amorphous Bi0.95Mg0.05O0.66N0.54 by ML-r²SCAN with HSE06's shift (remark: a learned potential made the glass; this method failed a lab check) -> estimated optical band gap Eg from the Tauc plot 2.04 eV
amorphous TiO2–Nb2O5–La2O3 (89.5 mol% TiO2, 5.5 mol% Nb2O5, 5 mol% La2O3) by ML-r²SCAN with HSE06's shift (remark: a learned potential made the glass; this method failed a lab check) -> estimated optical band gap Eg from the Tauc plot 4.07 eV
amorphous Sn49In29Ga22 oxide by ML-r²SCAN with HSE06's shift (remark: a learned potential made the glass; this method failed a lab check) -> estimated optical band gap Eg from the Tauc plot 2.29 eV
amorphous HfO2–Al2O3–Ta2O5 (81.7 mol% HfO2, 10.1 mol% Al2O3, 8.3 mol% Ta2O5) by ML-r²SCAN with HSE06's shift (remark: a learned potential made the glass; this method failed a lab check) -> estimated optical band gap Eg from the Tauc plot 5.08 eV
amorphous Ca62Si38 oxynitride with 42% N by ML-r²SCAN with HSE06's shift (remark: a learned potential made the glass; this method failed a lab check) -> estimated optical band gap Eg from the Tauc plot 4.07 eV
amorphous Si63Zr21Ga16 oxynitride with 30% N by ML-r²SCAN with HSE06's shift (remark: a learned potential made the glass; this method failed a lab check) -> estimated optical band gap Eg from the Tauc plot 4.06 eV
amorphous Al0.6Si0.4O0.78N0.61 by ML-r²SCAN with HSE06's shift (remark: a learned potential made the glass; this method failed a lab check) -> estimated optical band gap Eg from the Tauc plot 4.95 eV
amorphous Al0.63Hf0.2Mg0.11Si0.06O1.42N0.11 by ML-r²SCAN with HSE06's shift (remark: a learned potential made the glass; this method failed a lab check) -> estimated optical band gap Eg from the Tauc plot 5.28 eV
amorphous GeO2–Li2O–Y2O3 (71 mol% GeO2, 21.3 mol% Li2O, 7.7 mol% Y2O3) by ML-r²SCAN with HSE06's shift (remark: a learned potential made the glass; this method failed a lab check) -> estimated optical band gap Eg from the Tauc plot 4.57 eV
amorphous Al64Ni36 oxide by ML-r²SCAN with HSE06's shift (remark: a learned potential made the glass; this method failed a lab check) -> estimated optical band gap Eg from the Tauc plot 4.50 eV
amorphous Ge18Te52Se30 (at.%) by ML-r²SCAN with HSE06's shift (remark: a learned potential made the glass; this method failed a lab check) -> estimated optical band gap Eg from the Tauc plot 0.87 eV
amorphous B2O3–Bi2O3–ZrO2 (48.2 mol% B2O3, 33.6 mol% Bi2O3, 18.2 mol% ZrO2) by ML-r²SCAN with HSE06's shift (remark: a learned potential made the glass; this method failed a lab check) -> estimated optical band gap Eg from the Tauc plot 4.13 eV
amorphous Si0.74Mg0.26O1.08N0.44 by ML-r²SCAN with HSE06's shift (remark: a learned potential made the glass; this method failed a lab check) -> estimated optical band gap Eg from the Tauc plot 5.46 eV
amorphous SiO2–GeO2–Ga2O3 (55.4 mol% SiO2, 31.6 mol% GeO2, 13 mol% Ga2O3) by ML-r²SCAN with HSE06's shift (remark: a learned potential made the glass; this method failed a lab check) -> estimated optical band gap Eg from the Tauc plot 4.96 eV
amorphous Ge18Sb44Se11S27 (at.%) by ML-r²SCAN with HSE06's shift (remark: a learned potential made the glass; this method failed a lab check) -> estimated optical band gap Eg from the Tauc plot 0.55 eV
amorphous Zr61La21Si18 oxide by ML-r²SCAN with HSE06's shift (remark: a learned potential made the glass; this method failed a lab check) -> estimated optical band gap Eg from the Tauc plot 5.34 eV